Approximate values: calculated results with some random noise added.

For reference, the approximate r2SCAN (VASP, relaxed) segregation energy E_seg from the bulk for P for Si in plane 2 (site 3, with 1 Ti, 2 Ge and 2 Si as neighbours) at a contact of amorphous Ti0.62(Si,Ge)0.38 on Si0.5Ge0.5, sample 2 is -0.84 eV.
For Sb for Si in plane 4 (site 3, with 4 Si as neighbours) at a contact of amorphous Ni0.50Si0.50 on Si, sample 4, the segregation energy E_seg from the bulk at the approximate HSE06 + SOC level of theory is -0.65 eV.
Within the approximate r2SCAN (Ansatz, unrelaxed) approximation, the segregation energy E_seg from the bulk for the boron dopant replacing silicon at site 1 of atomic plane 3 (coordinated by 4 Si) at the interface between silicon and amorphous Ti0.50Si0.50, wide sample 1 takes the value -0.8 eV.
The approximate r2SCAN (VASP, relaxed, spin orbit: False) prediction for the segregation energy E_seg from the bulk of In for Si in plane 3 (site 4, with 1 Ti and 4 Si as neighbours) at a contact of amorphous Ti0.50Si0.50 on Si, sample 11 is about -1.2 eV.
In the approximate r2SCAN (VASP, relaxed, k points: 4) description of P for Ge in the film (site 5, with 3 Ti and 2 Si as neighbours) at a contact of amorphous Ti0.33(Si,Ge)0.67 on Si0.5Ge0.5, sample 3, the segregation energy E_seg from the bulk is -1.23 eV.
Question: For Sb substituting for Si in atomic layer 2 (site 3, coordinated by 1 Ti, 2 Ge and 2 Si) in sample 2 of an amorphous Ti0.62(Si,Ge)0.38 contact on Si0.5Ge0.5, what is the segregation energy E_seg from the bulk in approximate r2SCAN (VASP, relaxed)? Answer: about -1.75 eV.
In approximate r2SCAN (VASP, relaxed), the segregation energy E_seg from the bulk associated with the Si-site selenium dopant surrounded by 4 Ti and 2 Ge within amorphous Ti0.50(Si,Ge)0.50 in contact with Si0.5Ge0.5 (site 4, sample 14) is -2.2 eV.
Result for Ga for Ge in plane 4 (site 3, with 2 Ge and 2 Si as neighbours) at a contact of amorphous Ti0.50(Si,Ge)0.50 on Si0.5Ge0.5, sample 1, approximate HSE06 + SOC level, segregation energy E_seg from the bulk: about -0.71 eV.
